Estimated by a model fitted to DFT

formula & symmetry & system & functional & remark & result \\
\hline
4H-SiC & - & P occupying one C site as a nearest neighbour of Pt substituting for Si & ML-HSE06 & shallow levels aren't counted & location of ε(-1/-2) above the valence band edge 2.61 eV \\
low quartz (SiO2) & - & K on Si's site next to interstitial F & ML-predicted HSE06 & shallow levels aren't counted & ε(-2/-3) referenced to the valence band edge 4.4 eV \\
baddeleyite (ZrO2) & - & extra, interstitial cobalt atom beside cadmium substituting for zirconium & ML-HSE06 & shallow levels aren't counted & position of the -2/-3 level above the VBM 5.13 eV \\
wurtzite GaN & - & complex of an empty N lattice site and a single F atom replacing N at nearest-neighbour separation & surrogate HSE06 & shallow levels aren't counted & 0/-1 level relative to the VBM 3.15 eV \\
wurtzite ZnO & P63mc & Ca_Zn-Sn_Zn complex & ML-estimated HSE06 & shallow levels aren't counted & +2/+1 level, VBM-referenced 2.37 eV \\
2H-AlN & - & Ca on Al's site next to Re on Al's site & ML-estimated HSE06 & shallow levels aren't counted & transition level above valence band (-1/-2) 5.09 eV \\
ferroelectric orthorhombic hafnia & - & N-for-O substitution paired with vanadium in an interstitial position & ML-predicted HSE06 & shallow levels aren't counted & (3-/4-) thermodynamic transition level above the valence band edge 5.9 eV \\
HfZrO4 & Pc & substitutional scandium on the hafnium sublattice paired with an extra, interstitial hafnium atom, an ordered alloy & ML-predicted HSE06 & shallow levels aren't counted & energy of the +3/+2 transition above the valence band top 4.03 eV \\
beta-Ga2O3 & C2/m & Mo_Ga-Na_i complex & surrogate HSE06 & shallow levels aren't counted & transition level above valence band (+2/+1) 2.72 eV \\
rutile SnO2 & P42/mnm & single Mg atom replacing Sn as a nearest neighbour of Zn occupying one Sn site & surrogate HSE06 & shallow levels aren't counted & -1/-2 ionization level above the VBM 1.53 eV \\
α-Al2O3 & R-3c & 1NN complex of N on the O sublattice with Ni substituting for Al & surrogate HSE06 & shallow levels aren't counted & transition level above valence band (-3/-4) 8.05 eV \\
diamond cubic Si & - & Fe atom at an interstitial site paired with a Fe interstitial & ML-predicted HSE06 & shallow levels aren't counted & location of ε(+2/+1) above the valence band edge 0.39 eV \\